Estimates from a network trained on simulations for materials that may not exist.

With ML-DFT-r2SCAN, we obtain for a neutral Ga vacancy in CrGa2 (space group I41/amd) (Ga-rich) a unrelaxed formation energy of 1.05 eV. With ML-DFT-r2SCAN, we obtain for Mn9W2Zr (space group R-3m, no. 166) a density of 9.4 g/cm³. With ML-DFT-r2SCAN, we obtain for BaZnTeO6 (space group P312) a widest phonon gap of 61 cm-1. With ML-r2SCAN+U, we obtain for LaCr2Si4GeO17 (space group P-1) a hole mass (along c) of 8.4 m_e. Calculations on a film of SrMg (100) on Cu (111), fit 2 with ML-r2SCAN+rVV10 yield a contact potential of -1.57 eV. Calculations on Br2IKSn (space group P4/mmm, no. 123) with ML-r2SCAN+SOC yield a r2SCAN gap with the coupling of 0.21 eV. Calculations on AtGe2MgNa3O6 (space group Fd-3, no. 203) with ML-r2SCAN shifted to the HSE06 gap yield an onset of direct absorption at 10 per μm of 4.89 eV. With ML-DFT-r2SCAN, we obtain for AsAuPd2 (space group Cmcm, no. 63) a cohesive energy with spin-orbit coupling of 3.90 eV/atom.